{"compound": "tetragonal Na6 O8 S1 Si1", "space_group": "I41/amd", "system": "(Na_Si + Si_Na) defect complex, charge: 0", "method": "ML-r²SCAN", "energy to exchange two nearby atoms [eV]": 5.01}
{"compound": "Mo3Fe2ZnN", "space_group": "Fd-3m", "system": "Zn and Mo on each other's sites, charge: 0", "method": "ML-r²SCAN", "energy to exchange two nearby atoms [eV]": 1.58}
{"compound": "tetragonal B1 In3 Sb4", "space_group": "I-42m", "system": "(B_In + In_B) defect complex, charge: 0", "method": "ML-r2SCAN+rVV10", "energy to exchange two nearby atoms [eV]": 2.06}
{"compound": "RbBeVO4", "space_group": "P-6m2", "system": "Be and V on each other's sites, charge: 0", "method": "ML-r2SCAN+rVV10", "energy to exchange two nearby atoms [eV]": 2.74}
{"compound": "Ti4SiP3", "space_group": "P-6m2", "system": "Ti and P on each other's sites, charge: 0", "method": "ML-r²SCAN", "energy to exchange two nearby atoms [eV]": 5.02}
{"compound": "orthorhombic Mo1 S6 W1", "space_group": "Amm2", "system": "(Mo_W + W_Mo) defect complex, charge: 0", "method": "ML-r²SCAN", "energy to exchange two nearby atoms [eV]": -0.03}
{"compound": "Li8As2Se", "space_group": "Immm", "system": "As and Li on each other's sites, charge: 0", "method": "ML-r2SCAN+rVV10", "energy to exchange two nearby atoms [eV]": 3.84}
{"compound": "triclinic F10 Nb1 Sb1", "space_group": "P-1", "system": "(Nb_Sb + Sb_Nb) defect complex, charge: 0", "method": "ML-r2SCAN+rVV10", "energy to exchange two nearby atoms [eV]": 0.30}
{"compound": "AgAl3P2Te2", "space_group": "P-4m2", "system": "Ag and Al on each other's sites, charge: 0", "method": "ML-r2SCAN+rVV10", "energy to exchange two nearby atoms [eV]": 0.98}
{"compound": "Mn6In16P7", "space_group": "Pnma", "system": "Mn and In on each other's sites, charge: 0", "method": "ML-r²SCAN", "energy to exchange two nearby atoms [eV]": 0.88}
{"compound": "monoclinic La2 Li1 O6 V1", "space_group": "C2", "system": "(La_Li + Li_La) defect complex, charge: 0", "method": "ML-r²SCAN", "energy to exchange two nearby atoms [eV]": 2.00}
{"compound": "Ga6SeO12", "space_group": "R-3", "system": "Ga and Se on each other's sites, charge: 0", "method": "ML-r²SCAN", "energy to exchange two nearby atoms [eV]": 1.29}
{"compound": "TiCa", "space_group": "P63mc", "system": "Ca and Ti on each other's sites, charge: 0", "method": "ML-r²SCAN", "energy to exchange two nearby atoms [eV]": 1.48}
{"compound": "NaCuGa2O4", "space_group": "P-6m2", "system": "Na and Cu on each other's sites, charge: 0", "method": "ML-r²SCAN", "energy to exchange two nearby atoms [eV]": 1.05}
{"compound": "triclinic As3 Ge11 Si18", "space_group": "P1", "system": "(As_Si + Si_As) defect complex, charge: 0", "method": "ML-r²SCAN", "energy to exchange two nearby atoms [eV]": -0.25}
{"compound": "monoclinic Mg2 Si10 Sr11", "space_group": "C2/m", "system": "(Mg_Sr + Sr_Mg) defect complex, charge: 0", "method": "ML-r²SCAN", "energy to exchange two nearby atoms [eV]": 1.11}
{"compound": "AgSn7Ge14Ir2", "space_group": "P-3", "system": "Ge and Sn on each other's sites, charge: 0", "method": "ML-r²SCAN", "energy to exchange two nearby atoms [eV]": -0.11}
{"compound": "trigonal Al1 Hf1 Li2 O4", "space_group": "P-3m1", "system": "(Al_Hf + Hf_Al) defect complex, charge: 0", "method": "ML-r²SCAN", "energy to exchange two nearby atoms [eV]": 0.52}
{"compound": "monoclinic Mo13 Ti3", "space_group": "C2/m", "system": "(Ti_Mo + Mo_Ti) defect complex, charge: 0", "method": "ML-r²SCAN", "energy to exchange two nearby atoms [eV]": -0.09}
{"compound": "LaIr4GeP2", "space_group": "P4/nmm", "system": "Ir and Ge on each other's sites, charge: 0", "method": "ML-r²SCAN", "energy to exchange two nearby atoms [eV]": 2.67}
{"compound": "orthorhombic Pd1 Pt3", "space_group": "Cmce", "system": "(Pd_Pt + Pt_Pd) defect complex, charge: 0", "method": "ML-r²SCAN", "energy to exchange two nearby atoms [eV]": 0.10}
{"compound": "cubic Cd1 Ni3 Se4", "space_group": "P-43m", "system": "(Cd_Ni + Ni_Cd) defect complex, charge: 0", "method": "ML-r²SCAN", "energy to exchange two nearby atoms [eV]": 0.27}
{"compound": "cubic Cd3 Te4 Zn1", "space_group": "P-43m", "system": "(Cd_Zn + Zn_Cd) defect complex, charge: 0", "method": "ML-r2SCAN+rVV10", "energy to exchange two nearby atoms [eV]": -0.05}
{"compound": "rhombohedral Fe17 N3 Y2", "space_group": "R-3m", "system": "(Y_Fe + Fe_Y) defect complex, charge: 0", "method": "ML-r²SCAN", "energy to exchange two nearby atoms [eV]": 2.57}
{"compound": "Hf6FeSb2", "space_group": "P-62m", "system": "Fe and Sb on each other's sites, charge: 0", "method": "ML-r²SCAN", "energy to exchange two nearby atoms [eV]": 1.58}
{"compound": "monoclinic potassium indium diphosphate", "space_group": "P21/c", "system": "(K_In + In_K) defect complex, charge: 0", "method": "ML-r2SCAN+U", "energy to exchange two nearby atoms [eV]": 3.30}
{"compound": "WCo3", "space_group": "P63/mmc", "system": "Co and W on each other's sites, charge: 0", "method": "ML-r²SCAN", "energy to exchange two nearby atoms [eV]": 1.73}
{"compound": "tetragonal Ag2 Bi6 In5 Rb2 Sn6", "space_group": "I-4m2", "system": "(Bi_Rb + Rb_Bi) defect complex, charge: 0", "method": "ML-r2SCAN+rVV10", "energy to exchange two nearby atoms [eV]": 1.16}
{"compound": "orthorhombic Ba2 P2 Zn1", "space_group": "Cmc21", "system": "(Ba_Zn + Zn_Ba) defect complex, charge: 0", "method": "ML-r2SCAN+rVV10", "energy to exchange two nearby atoms [eV]": 2.61}
{"compound": "Na5Al5Se4S6", "space_group": "I-42d", "system": "S and Na on each other's sites, charge: 0", "method": "ML-r2SCAN+rVV10", "energy to exchange two nearby atoms [eV]": 2.61}
{"compound": "hexagonal Ba2 Pb2 Sn4 Sr1", "space_group": "P-62m", "system": "(Pb_Sn + Sn_Pb) defect complex, charge: 0", "method": "ML-r²SCAN", "energy to exchange two nearby atoms [eV]": -0.01}
{"compound": "rhombohedral Ca1 Ge1 Se2", "space_group": "R3m", "system": "(Ge_Ca + Ca_Ge) defect complex, charge: 0", "method": "ML-r2SCAN+rVV10", "energy to exchange two nearby atoms [eV]": 0.19}